Estimated by a model fitted to DFT

Hf0.5Zr0.5O2 in hafnia's polar orthorhombic form, with Hf and Zr in alternate (001) planes, substitutional C on the O sublattice paired with P on the Hf site by ML-estimated HSE06 → complex binding energy, C_O(-2) + P_Hf(+1) → C_O–P_Hf(-1) 2.11 eV
2H-AlN, N_Al-Co_i pair by ML-predicted HSE06 → binding energy (positive if they attract) (N_Al(-1) + Co_i(+1) → N_Al–Co_i(0)) 3.27 eV
bulk 2H-MoS2, F on S's site next to Nb on Mo's site by estimated HSE06 → neutral-state association energy 1.35 eV
α-quartz SiO2, Cd in place of one Si atom beside C substituting for O by estimated HSE06 → fixed-charge binding energy for C_O(0) + Cd_Si(0) → C_O–Cd_Si(0) 5.35 eV
SiGe, ordered as zinc blende (the real alloy is random), Ca at a Ge site next to interstitial Ni by surrogate HSE06 → fixed-charge binding energy for Ca_Ge(-1) + Ni_i(0) → Ca_Ge–Ni_i(-1) 0.79 eV
monoclinic HfO2 in P21/c, substitutional Na on the Hf sublattice next to an O_Hf substitution by estimated HSE06 → binding energy (positive if they attract) (Na_Hf(-3) + O_Hf(-1) → Na_Hf–O_Hf(-4)) 0.36 eV
β-Ga2O3 in C2/m, first-neighbour pair formed by interstitial F and a vacancy left by a missing O atom by estimated HSE06 → complex binding energy, v_O(+2) + F_i(-1) → v_O–F_i(+1) 2.14 eV
zinc-blende GaAs, S_As substitutional defect immediately neighbouring an interstitial N atom by ML-predicted HSE06 → Fermi-level-dependent binding energy at the valence band's top -0.05 eV
h-BN in P63/mmc, gallium on the boron site next to a vacant boron site by ML-HSE06 → reaction energy gain for Ga_B(0) + v_B(-1) → Ga_B–v_B(-1) 1.52 eV
fluorite CeO2, Mg_Ce-N_i complex by ML-HSE06 → binding energy for all-neutral constituents 3.46 eV
cubic BAs in F-43m, Si on As's site next to interstitial O by ML-predicted HSE06 → binding energy (positive if they attract) (Fermi level at the conduction band's bottom) 0.33 eV
2H-WS2 in P63/mmc, sodium in place of one tungsten atom paired with selenium at a sulfur site by ML-estimated HSE06 → fixed-charge binding energy (q = -3) -0.07 eV
wurtzite GaN, Nb in place of one Ga atom beside Cd replacing a Ga atom by estimated HSE06 → binding energy (positive if they attract) (Cd_Ga(-1) + Nb_Ga(+2) → Cd_Ga–Nb_Ga(+1)) 1.13 eV
α-Al2O3, H interstitial beside Si in place of one O atom by estimated HSE06 → complex binding energy for total charge -1 3.65 eV
β-Si3N4, complex of a single N vacancy and the N vacancy at nearest-neighbour separation by estimated HSE06 → binding energy of the pair in charge state -1 1.37 eV
crystalline InGaZnO4, with Ga and Zn ordered in rows, Sn_Ga-Y_Ga complex by surrogate HSE06 → defect-pair binding energy for Sn_Ga(+1) + Y_Ga(0) → Sn_Ga–Y_Ga(+1) 0.03 eV
wurtzite BeO, substitutional Se on the O site in the first coordination shell of the H_i defect by ML-estimated HSE06 → fixed-charge binding energy for Se_O(0) + H_i(-1) → Se_O–H_i(-1) 0.46 eV
bixbyite In2O3, one O atom in an interstitial position with one Mg atom in place of a host In atom as its nearest neighbour by ML-predicted HSE06 → energy lowering upon pairing, Mg_In(-1) + O_i(+1) → Mg_In–O_i(0) 1.13 eV
3C-SiC, Al_Si-Cl_C pair by surrogate HSE06 → complex binding energy for total charge +2 2.11 eV
cubic Y2O3 in Ia-3, first-neighbour pair formed by Ga on the O sublattice and F substituting for O by ML-predicted HSE06 → Fermi-level-dependent binding energy at the conduction band's bottom 0.71 eV
zircon-type ZrSiO4, B substituting for Si adjacent to the Ga-on-Zr substitution by ML-HSE06 → binding energy for all-neutral constituents 1.1 eV
zinc-blende ZnSe, Ti on Zn's site next to interstitial Cu by ML-HSE06 → neutral complex dissociation energy 0.41 eV
diamond cubic Si in Fd-3m, complex of one Sn atom in place of a host Si atom and one Au atom in place of a host Si atom at nearest-neighbour separation by surrogate HSE06 → neutral-state association energy 0.22 eV
rhombohedral LaAlO3, substitutional B on the Al site as a nearest neighbour of Mg substituting for Al by estimated HSE06 → binding energy of the complex formed via B_Al(+1) + Mg_Al(0) → B_Al–Mg_Al(+1) 0.64 eV
B1 MgO, complex of boron substituting for magnesium and rhenium substituting for magnesium by ML-estimated HSE06 → pair binding energy for a Fermi level at the valence band's top -0.14 eV
monoclinic ZrO2, Ba on the Zr site paired with Mg at a Zr site by ML-predicted HSE06 → binding energy (positive if they attract) (between neutral defects) 1.62 eV
CaF2 in Fm-3m, interstitial N adjacent to substitutional Sn on the Ca site by ML-predicted HSE06 → binding energy (positive if they attract) (Sn_Ca(+2) + N_i(-1) → Sn_Ca–N_i(+1)) 2.31 eV
wurtzite ZnO, N replacing an O atom next to an extra, interstitial Na atom by estimated HSE06 → stabilization energy of the pair in N_O(-1) + Na_i(+1) → N_O–Na_i(0) 0.67 eV
zinc-blende InP, complex of the C-on-P substitution and Cl occupying one P site at nearest-neighbour separation by ML-estimated HSE06 → binding energy (positive if they attract) (Fermi level at the conduction band's bottom) 0.2 eV
rutile SnO2 in P42/mnm, Sb_Sn-Y_Sn pair by ML-predicted HSE06 → binding energy (Fermi level at mid-gap) 0.57 eV
sphalerite (zinc sulfide), H interstitial complexed with a vanadium interstitial by ML-HSE06 → binding energy (positive if they attract) (H_i(0) + vanadium_i(+1) → H_i–vanadium_i(+1)) 1.53 eV
litharge-type SnO, Ga_O substitutional defect next to As on the O sublattice by surrogate HSE06 → binding energy of the pair in charge state 0 0.92 eV